# Learned estimates of DFT results for known or invented materials (not first-principles results)

Calculations on FeMoS4 (space group I41md) (at 300 K) with ML-r²SCAN+U yield a lattice thermal diffusivity of 8.3 mm²/s.
Calculations on CoB4O7 (space group No. 11) (temp. 300 K) with ML-r²SCAN+U yield a lattice thermal diffusivity of 5.0 mm²/s.
With ML-r²SCAN, we obtain for BaRaSc4O8 (space group No. 44) (temp. 300 K) a lattice thermal diffusivity of 1.86 mm²/s.
With ML-r²SCAN+rVV10, we obtain for ordered AlSb0.5As0.5 (space group No. 115) (temp. 300 K) a lattice thermal diffusivity of 34.2 mm²/s.
With ML-r²SCAN, we obtain for Ba2Ca(PO4)2 (space group No. 15) (temp. 300 K) a lattice thermal diffusivity of 0.75 mm²/s.
With ML-r²SCAN, we obtain for Sr5V3O12I (space group No. 176) (temp. 300 K) a lattice thermal diffusivity of 0.46 mm²/s.
Calculations on In2Zr2O5S2 (space group P-1) (at 300 K) with ML-r²SCAN yield a lattice thermal diffusivity of 1.89 mm²/s.
With ML-r²SCAN+U, we obtain for ZnFeRuO6 (space group No. 163) (temp. 300 K) a lattice thermal diffusivity of 1.74 mm²/s.
With ML-r²SCAN+rVV10, we obtain for BaCa2SbN (space group No. 99) (temp. 300 K) a lattice thermal diffusivity of 2.71 mm²/s.
Calculations on K2Si4S9 (space group No. 176) (temp. 300 K) with ML-r²SCAN yield a lattice thermal diffusivity of 0.54 mm²/s.
Calculations on LaGdZn2Sb2O2 (space group No. 99) (temp. 300 K) with ML-r²SCAN yield a lattice thermal diffusivity of 1.60 mm²/s.
Calculations on BaCaSeO (space group No. 129) (temp. 300 K) with ML-r²SCAN yield a lattice thermal diffusivity of 2.22 mm²/s.
Calculations on HTaO3 (space group No. 14) (temp. 300 K) with ML-r²SCAN yield a lattice thermal diffusivity of 2.20 mm²/s.
Calculations on BaIn2PdS4 (space group No. 23) (temp. 300 K) with ML-r²SCAN+rVV10 yield a lattice thermal diffusivity of 0.76 mm²/s.
Calculations on Ca2GaF7 (space group No. 62) (temp. 300 K) with ML-r²SCAN yield a lattice thermal diffusivity of 0.71 mm²/s.
Calculations on SrTaF7 (space group No. 11) (temp. 300 K) with ML-r²SCAN yield a lattice thermal diffusivity of 0.45 mm²/s.
With ML-r²SCAN+U, we obtain for MgTiFeCu2O8 (space group Pmm2) (at 300 K) a lattice thermal diffusivity of 1.85 mm²/s.
With ML-r²SCAN+rVV10, we obtain for CsMg4Sb3 (space group No. 8) (temp. 300 K) a lattice thermal diffusivity of 0.99 mm²/s.
Calculations on Ni2SiO4 (space group No. 62) (temp. 300 K) with ML-r²SCAN yield a lattice thermal diffusivity of 4.2 mm²/s.
Calculations on C2H8Br3CdN (space group No. 14) (temp. 300 K) with ML-r²SCAN yield a lattice thermal diffusivity of 0.49 mm²/s.
With ML-r²SCAN, we obtain for Ba4Al6O12S (space group No. 217) (temp. 300 K) a lattice thermal diffusivity of 1.05 mm²/s.
Calculations on CoRu2O4 (space group No. 2) (temp. 300 K) with ML-r²SCAN+U yield a lattice thermal diffusivity of 6.8 mm²/s.
With ML-r²SCAN, we obtain for BaCaGa4O8 (space group No. 44) (temp. 300 K) a lattice thermal diffusivity of 1.18 mm²/s.
With ML-r²SCAN, we obtain for Na2S·5H2O (space group No. 63) (temp. 300 K) a lattice thermal diffusivity of 1.05 mm²/s.